Calculated results with some random noise added

approximate HSE06 run on monoclinic ZrO2 in P2_1/c, pair made of Sr substituting for Zr and Sr substituting for Zr (remark: the host may rearrange around Sr_Zr–Sr_Zr(-2)) finished: (4-/2-) CTL below the CBM = 3.5 eV
approximate HSE06 run on ordered Hf0.5Zr0.5O2 in Pc, pair made of a H interstitial defect and Mg substituting for Hf, ordered alloy finished: (3-/-) CTL below the CBM = 0.91 eV
approximate HSE06 run on Ge-I, S-vacancy complex finished: (-/0) CTL below the CBM = 0.13 eV
approximate HSE06 run on wurtzite GaN in P63mc, Al on Ga's site next to C on Ga's site (remark: at or just beyond a band edge in HSE06) finished: donor ionization energy (0/+) = 0.5 eV
approximate HSE06 run on bixbyite Sc2O3, Zr substituting for Sc finished: (-/+) CTL below the CBM = 0.62 eV
approximate HSE06 run on β-Ga2O3, pair made of N substituting for O and Mg substituting for Ga finished: (2-/-) CTL below the CBM = 1.15 eV
approximate HSE06 run on alpha-quartz SiO2 in P3_221, pair made of a H interstitial defect and an O vacancy finished: (-/+) CTL below the CBM = 2.23 eV
approximate HSE06 run on bixbyite In2O3 in Ia-3, C on O's site next to Hf on In's site (remark: at or just beyond a band edge in HSE06) finished: (-/0) CTL below the CBM = -0.12 eV
approximate HSE06 run on MgO in Fm-3m, pair made of N substituting for O and Al substituting for Mg (remark: Al_Mg–N_O(+4) may not be converged) finished: (2+/4+) CTL below the CBM = 6.46 eV
approximate HSE06 run on alpha-Al2O3 in R-3c, pair made of a H interstitial defect and N substituting for O finished: (2-/0) CTL below the CBM = 0.94 eV
approximate HSE06 run on sinoite (Si2N2O), pair made of C substituting for N and B substituting for Si (remark: B_Si–C_N can rearrange into a lower defect) finished: (-/0) CTL below the CBM = 5.47 eV
approximate HSE06 run on antiferrodistortive SrTiO3, pair made of a Ti vacancy and La substituting for Sr (remark: sensitive to the host's soft mode; the perfect host can distort, which the reference lacks; the host may rearrange around La_Sr–v_Ti(+1); La_Sr–v_Ti can rearrange into a lower defect) finished: (3-/+) CTL below the CBM = 2.04 eV
approximate HSE06 run on beta-Si3N4 in P63/m, Ge on Si's site next to a vacancy of N finished: (-/0) CTL below the CBM = 2.7 eV
approximate HSE06 run on A-type La2O3, pair made of Sr substituting for La and Sr substituting for La (remark: the host may rearrange around Sr_La–Sr_La(0)) finished: (2-/0) CTL below the CBM = 4.24 eV
approximate HSE06 run on rhombohedral perovskite LaAlO3, La vacancy finished: (-/0) CTL below the CBM = 4.37 eV